A fitted model's guesses for materials that may not exist (not first-principles results).

ML-r²SCAN+rVV10 run on cubic La(100)/trigonal Te(10-10) (remark: this method failed a lab check) finished: ideal work of separation = 2.9 J/m^2